Estimated by a model fitted to DFT

* rutile SnO2, one Lu atom in place of a host Sn atom paired with Ni at a site normally held by Sn at nearest-neighbour distance: surrogate HSE06 (remark: shallow levels aren't counted) position of the +1/0 level above the VBM 0.4 eV
* α-quartz SiO2, Ge substituting for Si as a nearest neighbour of a single Y atom replacing Si: ML-predicted HSE06 defect-pair binding energy for Ge_Si(0) + Y_Si(+1) → Ge_Si–Y_Si(+1) 0.28 eV
* monoclinic HfO2, nearest-neighbour configuration of F substituting for O and a single K interstitial: surrogate HSE06 (remark: shallow levels aren't counted) 0/-2 level relative to the VBM 5.61 eV
* fluorite CaF2, S interstitial carrying total charge -2: ML-HSE06 diffusion barrier 1.14 eV
* bulk hexagonal BN, 1NN complex of As occupying one B site with an interstitial Cu atom: ML-estimated HSE06 binding energy for E_F pinned at the valence band's top -2.35 eV
* zinc-blende InP (F-43m), complex of a Se_P substitution and an extra, interstitial F atom: estimated HSE06 binding energy at E_F = mid-gap 0.43 eV
* wurtzite GaN, hafnium in place of one gallium atom beside fluorine substituting for nitrogen: estimated HSE06 binding energy (positive if they attract) (Fermi level at the conduction band's bottom) 0.52 eV
* diamond-cubic Ge (Fd-3m), S on Ge's site next to interstitial Cl: ML-predicted HSE06 complex binding energy for total charge 0 1.64 eV
* zircon, ZrSiO4, 1NN complex of one P atom in place of a host Si atom with an interstitial Fe atom: ML-predicted HSE06 (remark: shallow levels aren't counted) -1/-2 level relative to the VBM 6.16 eV
* wurtzite ZnO, single Cl interstitial and Cu substituting for Zn side by side: estimated HSE06 binding energy (Fermi level at mid-gap) 0.41 eV
* 4H-SiC, nearest-neighbor pair of an extra, interstitial N atom and a Co_i interstitial: ML-predicted HSE06 complex binding energy with E_F at mid-gap 1.41 eV
* monoclinic Ga2O3, Cu_Ga-H_i complex: ML-predicted HSE06 Fermi-level-dependent binding energy at the conduction band's bottom 1.46 eV
* TaC (Fm-3m), vacancy-assisted Hf on C sites (with V_C), rock-salt: ML-estimated r2SCAN kinetic barrier to long-range diffusion 4.41 eV
* cuprite Cu2O, nearest-neighbor pair of Na in place of one Cu atom and Cd on the Cu site: ML-HSE06 (remark: shallow levels aren't counted) energy of the +1/0 transition above the valence band top 1.63 eV
* beta-Si3N4 (P63/m), P substituting for Si beside Na at a Si site: ML-predicted HSE06 (remark: shallow levels aren't counted) E(+1/0) − E_VBM 0.57 eV
* InGaZnO4 (P2/m), Ge_Zn-Sn_In pair, an ordered alloy: estimated HSE06 defect-pair binding energy for Ge_Zn(+2) + Sn_In(+1) → Ge_Zn–Sn_In(+3) -0.66 eV
* hexagonal La2O3, Cl interstitial as a nearest neighbour of the B_La substitutional defect: ML-predicted HSE06 binding energy (Fermi level at the conduction band's bottom) 0.81 eV
* AlN, C interstitial, q = 0, wurtzite: ML-HSE06 kinetic barrier to long-range diffusion 1.84 eV
* monoclinic ZrO2, substitutional C impurity at the Zr site complexed with a vanadium interstitial defect: surrogate HSE06 (remark: shallow levels aren't counted) transition level above valence band (+1/-1) 3.64 eV
* TiO2 (P42/mnm), interstitial Al in charge state +1, rutile: ML-predicted r2SCAN migration barrier 1.31 eV
* HfZrO4 (Pc), carbon atom occupying a hafnium site paired with silicon at a hafnium site, an ordered alloy: ML-predicted HSE06 pair binding energy for a Fermi level at mid-gap 1.18 eV
* rock-salt MgO, Na on Mg's site next to interstitial Cu: estimated HSE06 charge-neutral pair binding energy 6.34 eV
* α-Al2O3 (R-3c), N on O's site next to Sc on Al's site: estimated HSE06 binding energy (positive if they attract) (Fermi level at the valence band's top) 0.35 eV
* zircon-type HfSiO4, nearest-neighbour pair of the Hf monovacancy and substitutional C on the Si site: ML-predicted HSE06 binding energy associated with C_Si(0) + v_Hf(-2) → C_Si–v_Hf(-2) 1.19 eV
* bromellite (BeO), complex of Si at an O site and an extra, interstitial H atom: ML-predicted HSE06 pair binding energy (Si_O(+6) + H_i(+1) → Si_O–H_i(+7)) -2.31 eV
* silicon, nearest-neighbour pair of an extra Fe atom between lattice sites and one P atom in place of a host Si atom: ML-predicted HSE06 (remark: shallow levels aren't counted) transition level below conduction band (+2/+1) 0.86 eV
* bixbyite In2O3 (Ia-3), substitutional Al on the In sublattice next to Li substituting for In: ML-HSE06 energy gain upon Al_In(0) + Li_In(0) → Al_In–Li_In(0) 0.38 eV
* 2H-MoS2 (P63/mmc), Cl_S-Cr_i complex: ML-predicted HSE06 complex binding energy for total charge +2 -0.07 eV
* fluorite CeO2, Sn_Ce substitutional defect and In substituting for Ce side by side: ML-predicted HSE06 (remark: shallow levels aren't counted) ε(-1/-2) referenced to the valence band edge 3.37 eV
* zinc-blende GaAs, Cd_Ga substitutional defect paired with the Ag_Ga substitutional defect at nearest-neighbour distance: ML-predicted HSE06 fixed-charge binding energy (q = -3) -0.58 eV
* WS2, Sb on interstitial sites, q = 0, bulk 2H: ML-estimated r2SCAN long-range migration barrier 0.92 eV
* cubic AlAs, one Ag atom in place of a host Al atom immediately neighbouring the F interstitial: estimated HSE06 binding energy (positive if they attract) (Ag_Al(-1) + F_i(+1) → Ag_Al–F_i(0)) 0.65 eV